Estimates, from a fitted model

Table. ML-estimated Debye temperature [kelvins].
DyRh0.98Mn0.02In5 = 250
YCuSb2 = 220
Sm3Cu4Ge2 = 310
Ni7Sr3 = 260
ScAgMoO5 = 310
GaSiP3 = 440
SrB2O6 = 440
CdTe0.1S0.9 = 210
SrPPt (P213) = 250
SrCoSi3 = 440
EuAgNi = 190
Sr3P2Pd6 = 230
Ce2Rh5B4 = 400
CsMn2As2 = 210
La3Ni2B0.8C1.2N2.9 = 320
Fe1.7751Rh0.0549Mn0.92Al1.25 = 460
La2BeZnSe2S3 = 290
Co1.16Ni0.84Al11 = 490
TaOsSi = 300
RbFe4P12 = 630
GaFeS3 = 280
TaFe1.17Sr0.06Te3 = 180
NaMg0.5Zn0.5Bi = 190
DyCu0.1BiPd0.9 = 210
LaCu0.388Ag0.012Te2 = 210
La3Bi4Fe3 (No. 220) = 190
SiGe2Mo5 (No. 140) = 500
PtIn7.68Sm0.32O8 = 330
Zr4WSi3 = 430
CaFe2Sb2 = 220
Hg2Ir2O7 = 290
As(MnBi)6 = 160